At the ML-r2SCAN level, the (010) surface of Sr2BeO3 (C2/c) shows an ionization potential of 3.15 eV.